Machine-learning estimates for real and hypothetical materials (not calculations):

a-SiO2 with a crystalline Ti3AlC4 metal gate
functional: ML-r2SCAN
remark: a learned potential made the glass; this method failed a lab check
effective gate work function φm,eff: 3.65 eV